Surrogate-model predictions

ML-predicted r²SCAN+rVV10 predicts that Im-3m Nb(110) on P-43m Cu3VS4(110) (remark: this method failed a lab check: work of separation) has a work of separation of 2.57 J/m².
ML-predicted r²SCAN+rVV10 gives the trigonal MgBe2N2(0001)/orthorhombic SrCO3(001) interface a work of separation of 0.55 J/m².
ML-predicted r²SCAN+rVV10 gives the monoclinic CoGe(100)/rhombohedral CaPtF6(01-12) interface (remark: this method failed a lab check: work of separation) a work of separation of 0.79 J/m².
ML-predicted r²SCAN+rVV10 predicts that the rhombohedral MoS2(0001)/hexagonal SrIn2P2(0001) interface has a work of separation of 0.62 J/m².
ML-predicted r²SCAN+rVV10 predicts that Fm-3m Xe(110) on P2/c GdTaO4(010) has a work of separation of 0.15 J/m².
ML-predicted r²SCAN+rVV10 gives Pt(001) on a W-terminated tungsten carbide-type WC(0001) substrate (remark: this method has passed no lab check, and failed one on pairs that react) a work of separation of 6.02 J/m².
ML-predicted r²SCAN+rVV10 predicts that the tetragonal Y2BiO2(103)/tetragonal Hf2Ge(101) interface has a work of separation of 1.73 J/m².
ML-predicted r²SCAN+rVV10 gives the orthorhombic GeAsSe(001)/cubic LiF(100) interface a work of separation of 0.21 J/m².
ML-predicted r²SCAN+rVV10 gives the orthorhombic Ba2ZnSb2(010)/tetragonal AgYTe2(001) interface a work of separation of 0.66 J/m².
ML-predicted r²SCAN+rVV10 gives Co(0001) on a rutile-type MgF2(100) substrate (remark: this method failed a lab check: a work of adhesion's change between two substrates) a work of separation of 0.37 J/m².
ML-predicted r²SCAN+rVV10 gives the hexagonal Tl(10-11)/cubic HfC(100) interface a work of separation of 1.13 J/m².
ML-predicted r²SCAN+rVV10 gives the tetragonal TaNi2(110)/tetragonal In(101) interface a work of separation of 2.55 J/m².